Surrogate-model predictions

| crystal | case | theory | migration barrier [eV] |
|---|---|---|---|
| 3C-SiC | vacancy-assisted diffusion of substitutional hafnium on silicon sites, charge state -1 | ML-estimated r²SCAN | 3.85 |